At the ML-r2SCAN+rVV10 level, Ta3Te2 in I4/mmm shows a zero-point energy of 24 meV/atom. At the ML-r2SCAN+rVV10 level, BaCaYRhSe5 in Cmc21 shows a zero-point energy of 25 meV/atom. According to ML-r2SCAN, SiGe$_{6}$Bi$_{5}$N$_{3}$O$_{11}$ in Pm has a zero-point energy of 61 meV/atom. At the ML-r2SCAN+rVV10 level, ScSbSe$_{3}$ in P2$_{1}$/m shows a zero-point energy of 26 meV/atom. At the ML-r2SCAN level, Pr$_{5}$Bi$_{4}$Te in I4/m shows a zero-point energy of 17 meV/atom. According to ML-r2SCAN+rVV10, LaGa$_{3}$Sb$_{2}$As$_{3}$ in P$\bar{1}$ has a zero-point energy of 26 meV/atom. According to ML-r2SCAN+rVV10, Cu2InGaTe4 in I-4 has a zero-point energy of 23 meV/atom. According to ML-r2SCAN+rVV10, Ca$_{4}$SbNS in Cmcm has a zero-point energy of 38 meV/atom. At the ML-r2SCAN level, Ni$_{2}$HfGa in C2/m shows a zero-point energy of 30 meV/atom. According to ML-r2SCAN+rVV10, La$_{2}$CeNpBi$_{2}$Se$_{2}$ in F$\bar{4}$3m has a zero-point energy of 19 meV/atom. At the ML-r2SCAN level, BaZn$_{2}$WN$_{4}$ in I$\bar{4}$2m shows a zero-point energy of 61 meV/atom. According to ML-r2SCAN, YMg$_{10}$Ni in P6$_{3}$/mmc has a zero-point energy of 33 meV/atom. According to ML-r2SCAN+rVV10, Cd$_{2}$Cu$_{4}$SnGeSe$_{2}$S$_{6}$ in P2$_{1}$ has a zero-point energy of 33 meV/atom. At the ML-r2SCAN level, Ca$_{3}$YbHf$_{2}$H$_{16}$ in C2/c shows a zero-point energy of 151 meV/atom. At the ML-r2SCAN level, Zn$_{2}$Si$_{5}$N$_{8}$ in Cc shows a zero-point energy of 103 meV/atom. At the ML-r2SCAN+rVV10 level, HgMg4Se5 in R3m shows a zero-point energy of 32 meV/atom. According to ML-r2SCAN, SrMg3GeN4 in P42/m has a zero-point energy of 70 meV/atom. According to ML-r2SCAN+rVV10, Ca$_{2}$BeAs$_{2}$ in Cmc2$_{1}$ has a zero-point energy of 40 meV/atom. According to ML-r2SCAN+rVV10, RbNdSe$_{2}$ in R$\bar{3}$m has a zero-point energy of 20 meV/atom. According to ML-r2SCAN, LaPd$_{2}$ in Imma has a zero-point energy of 18 meV/atom. At the ML-r2SCAN level, Sr$_{4}$Li$_{2}$Al$_{5}$SiS$_{12}$ in P6$_{3}$22 shows a zero-point energy of 44 meV/atom. At the ML-r2SCAN level, LiTbS$_{2}$ in R$\bar{3}$m shows a zero-point energy of 35 meV/atom. According to ML-r2SCAN+rVV10, BaCaHgSb$_{2}$ in Cmc2$_{1}$ has a zero-point energy of 19 meV/atom. At the ML-r2SCAN+U level, ZnMnGe$_{2}$O$_{6}$ in P$\bar{1}$ shows a zero-point energy of 70 meV/atom. According to ML-r2SCAN, Ca$_{3}$AgSbO$_{6}$ in R$\bar{3}$c has a zero-point energy of 56 meV/atom. At the ML-r2SCAN+U level, Sr3WO6 in Cmce shows a zero-point energy of 57 meV/atom. At the ML-r2SCAN level, Ni$_{2}$ZrSi in P6$_{3}$/mmc shows a zero-point energy of 40 meV/atom. According to ML-r2SCAN+U, BaCu$_{2}$F$_{8}$ in C2 has a zero-point energy of 51 meV/atom. At the ML-r2SCAN+rVV10 level, ZnAs$_{7}$Au$_{7}$Se$_{8}$ in Pca2$_{1}$ shows a zero-point energy of 26 meV/atom. At the ML-r2SCAN level, Ba$_{3}$CaO$_{4}$ in Pm$\bar{3}$m shows a zero-point energy of 33 meV/atom. According to ML-r2SCAN, VAl$_{10}$ in Fd$\bar{3}$m has a zero-point energy of 45 meV/atom. At the ML-r2SCAN level, Hf$_{2}$Ni in I4/mcm shows a zero-point energy of 24 meV/atom.